Estimated by a model fitted to DFT

## SiC in F-43m, Si-site Nb with an adjacent Si vacancy carrying total charge -1, 3C
estimated r2SCAN results
migration barrier: 4.54 eV

## beta-Ga2O3 in C2/m, substitutional F on the O site as a nearest neighbour of Na on the Ga sublattice
estimated HSE06 results
remark: shallow levels aren't counted
thermodynamic 0/-1 level above the valence band: 1.08 eV

## o-HfO2 in Pca21, Mg on the Hf sublattice next to Mn at an interstitial site
ML-estimated HSE06 results
binding energy (positive if they attract) (Mg_Hf(-2) + Mn_i(+1) → Mg_Hf–Mn_i(-1)): 1.03 eV

## α-Al2O3, Zr replacing an Al atom beside Cd replacing an Al atom
ML-estimated HSE06 results
complex binding energy, Cd_Al(0) + Zr_Al(+1) → Cd_Al–Zr_Al(+1): 0.27 eV